Machine-learning estimates for possibly hypothetical materials.

Q: What does ML-r2SCAN+rVV10 give for Sr2CaAs2 (Pmmn) (remark: without LO-TO splitting)?
A: The top optical phonon is 236 cm⁻¹.

Task: estimate the ML-r2SCAN+rVV10 result for TlSb2Cl7 (P-1) (remark: without LO-TO splitting).
Answer: top optical phonon 320 cm⁻¹

Q: What does ML-r2SCAN+rVV10 give for GeMg28Mn7S37 (P-1) (remark: without LO-TO splitting)?
A: The top optical phonon is 368 cm⁻¹.

Task: estimate the ML-r²SCAN result for AsMgMn (P4/nmm) (remark: without LO-TO splitting).
Answer: top optical phonon 274 cm⁻¹

Task: estimate the ML-r2SCAN+U result for F11OV4 (P1) (remark: without LO-TO splitting).
Answer: top optical phonon 729 cm⁻¹

Q: What does ML-r²SCAN give for Na2SO3(TeO3) (P213) (remark: without LO-TO splitting)?
A: The top optical phonon is 1177 cm⁻¹.

Q: What does ML-r2SCAN+rVV10 give for Br30CaCd2Cs17Cu7 (P-43m) (remark: without LO-TO splitting)?
A: The top optical phonon is 209 cm⁻¹.

Task: estimate the ML-r2SCANh result for Ag5Cu3Au4O12 (C2/m) (remark: without LO-TO splitting).
Answer: top optical phonon 670 cm⁻¹

Task: estimate the ML-r2SCAN+rVV10 result for Ca5Ge2Sb6 (Pbam) (remark: without LO-TO splitting).
Answer: top optical phonon 239 cm⁻¹

Task: estimate the ML-r²SCAN result for Ga2GeP4Zn (I-42m) (remark: without LO-TO splitting).
Answer: top optical phonon 396 cm⁻¹

Task: estimate the ML-r²SCAN result for As3KMo2PTc3 (P-3m1) (remark: without LO-TO splitting).
Answer: top optical phonon 406 cm⁻¹

Q: What does ML-r²SCAN give for GePPt (Pmn21) (remark: without LO-TO splitting)?
A: The top optical phonon is 421 cm⁻¹.

Q: What does ML-r²SCAN give for La2S5Zr (Pnma) (remark: without LO-TO splitting)?
A: The top optical phonon is 346 cm⁻¹.

Task: estimate the ML-r²SCAN result for Rb4ScTe6V (C2) (remark: without LO-TO splitting).
Answer: top optical phonon 231 cm⁻¹

Q: What does ML-r2SCAN+rVV10 give for S5Zn3Zr (Pnma) (remark: without LO-TO splitting)?
A: The top optical phonon is 402 cm⁻¹.

Q: What does ML-r2SCAN+rVV10 give for Al6Sb4Te3 (P1) (remark: without LO-TO splitting)?
A: The top optical phonon is 362 cm⁻¹.

Task: estimate the ML-r²SCAN result for O6SnTa2 (C2) (remark: without LO-TO splitting).
Answer: top optical phonon 907 cm⁻¹

Task: estimate the ML-r²SCAN result for Ga2SnTe (R3m) (remark: without LO-TO splitting).
Answer: top optical phonon 230 cm⁻¹

Task: estimate the ML-HSEsol result for ZnSiAsP (P-1) (remark: without LO-TO splitting).
Answer: top optical phonon 491 cm⁻¹

Q: What does ML-r²SCAN give for Au12Ho9La3Sb16 (C2/c) (remark: without LO-TO splitting)?
A: The top optical phonon is 176 cm⁻¹.

Q: What does ML-r2SCANh give for SnTi2O6 (Pbcn) (remark: without LO-TO splitting)?
A: The top optical phonon is 838 cm⁻¹.

Task: estimate the ML-r2SCAN+rVV10 result for Ag2F2O5Ta2 (C2/c) (remark: without LO-TO splitting).
Answer: top optical phonon 957 cm⁻¹

Q: What does ML-r2SCAN+rVV10 give for Al3Tl4Te4AsSe4 (Cmm2) (remark: without LO-TO splitting)?
A: The top optical phonon is 408 cm⁻¹.

Task: estimate the ML-r2SCAN+rVV10 result for AlBr9K5Rb (Pnna) (remark: without LO-TO splitting).
Answer: top optical phonon 307 cm⁻¹